Estimated by a model fitted to DFT

| formula | symmetry | case | theory | remark | result |
|---|---|---|---|---|---|
| InGaZnO4 | P2/m, #10 | Ba-on-Ga substitution next to a Na-on-Zn substitution, an ordered alloy | ML-HSE06 hybrid DFT | shallow levels aren't counted | (0/−) thermodynamic transition level above the valence band edge 1.16 eV |
| ZB GaAs | - | Be-on-Ga substitution next to interstitial Cl | surrogate HSE06 hybrid DFT | shallow levels aren't counted | (0/−) thermodynamic transition level above the valence band edge 1.09 eV |
| β-Si3N4 | P63/m | C on N's site next to Mn on Si's site | surrogate HSE06 hybrid DFT | shallow levels aren't counted | (+/0) thermodynamic transition level above the valence band edge 0.57 eV |
| rhombohedral perovskite LaAlO3 | - | Mg-on-La substitution next to a Nb-on-La substitution | ML-HSE06 hybrid DFT | shallow levels aren't counted | (−/2−) thermodynamic transition level above the valence band edge 5.11 eV |